Estimated by a model fitted to DFT

With estimated HSE06, we obtain for a pair made of a substitutional P impurity and a substitutional Li impurity in elemental silicon (Si) a binding energy E_b (energy cost of separating the pair) for neutral pair from neutral constituents of 1.99 eV.
Calculations on a pair made of the Mn interstitial and W incorporated on the Si sublattice in 4H-carborundum (space group P63mc) with estimated HSE06 yield a binding energy E_b (energy cost of separating the pair) for (W_{Si}-Mn_{i}) (q = -1) from W_{Si} (q = -1) + Mn_{i} (q = 0) of 1.55 eV.
Calculations on a pair made of Lu incorporated on the Hf sublattice and Ag incorporated on the Hf sublattice in monoclinic hafnium dioxide (space group P21/c) with estimated HSE06 yield a binding energy E_b (energy cost of separating the pair) for neutral pair from neutral constituents of 0.83 eV.
Calculations on Ga on Hf's site next to interstitial Cr in HfZrO4 (space group Pc) (an ordered alloy) with ML-predicted HSE06 (remark: shallow levels aren't counted) yield an E(+1/0) - E_VBM of 3.2 eV.
Calculations on a pair made of Cd incorporated on the Si sublattice and Al incorporated on the Si sublattice in α-quartz silicon(IV) oxide (space group P3221) with surrogate HSE06 (remark: shallow levels aren't counted) yield an E(0/-1) - E_VBM of 1.71 eV.
With ML-estimated HSE06, we obtain for As on Ga's site next to interstitial Li in zinc-blende GaAs (space group F-43m) a binding energy E_b (energy cost of separating the pair) for (As_{Ga}-Li_{i}) (q = -1) from As_{Ga} (q = 0) + Li_{i} (q = +1) + 2 e⁻ of 0.37 eV.
Calculations on a pair made of P incorporated on the N sublattice and Na incorporated on the Ga sublattice in gallium mononitride (GaN) with estimated HSE06 yield a binding energy E_b (energy cost of separating the pair) for (Na_{Ga}-P_{N}) (q = +2) from Na_{Ga} (q = +1) + P_{N} (q = +1) of 2.74 eV.
Calculations on a pair made of a substitutional Zn impurity and a substitutional Pt impurity in germanium (Ge) with ML-HSE06 yield a binding energy E_b (energy cost of separating the pair) for (Pt_{Ge}-Zn_{Ge}) (q = -2) from Pt_{Ge} (q = 0) + Zn_{Ge} (q = -2) of 0.42 eV.
With ML-estimated HSE06, we obtain for a pair made of the Na interstitial and Na incorporated on the Al sublattice in θ-aluminium oxide a binding energy E_b (energy cost of separating the pair) for neutral pair from neutral constituents of 6.38 eV.
With ML-HSE06, we obtain for a pair made of Te incorporated on the O sublattice and K incorporated on the Ge sublattice in α-quartz germanium oxide (space group P3121) a binding energy E_b (energy cost of separating the pair) for neutral pair from neutral constituents of 4.65 eV.
With surrogate HSE06, we obtain for a pair made of Zn incorporated on the Y sublattice and Se incorporated on the O sublattice in C-type yttrium(III) oxide a binding energy E_b (energy cost of separating the pair) for (Se_{O}-Zn_{Y}) (q = -3) from Se_{O} (q = 0) + Zn_{Y} (q = -3) of 1.19 eV.
With ML-predicted HSE06, we obtain for a pair made of Zn incorporated on the Al sublattice and P incorporated on the N sublattice in aluminium nitride (AlN) (remark: shallow levels aren't counted) an E_CBM - E(+1/0) of 4.31 eV.
With ML-estimated HSE06, we obtain for a pair made of Ti incorporated on the Si sublattice and P incorporated on the Si sublattice in disilicon dinitride oxide (Si2N2O) (space group Cmc21) (remark: shallow levels aren't counted) an E(-1/-2) - E_VBM of 5.33 eV.
With ML-HSE06, we obtain for a pair made of a N monovacancy and Ge incorporated on the B sublattice in c-boron nitride a binding energy E_b (energy cost of separating the pair) for (Ge_{B}-V_{N}) (q = -2) from Ge_{B} (q = -1) + V_{N} (q = -1) of 6.57 eV.
With ML-HSE06, we obtain for N on O's site next to interstitial Cl in MgO (space group Fm-3m) a binding energy E_b (energy cost of separating the pair) for (N_{O}-Cl_{i}) (q = +1) from N_{O} (q = 0) + Cl_{i} (q = +1) of 1.06 eV.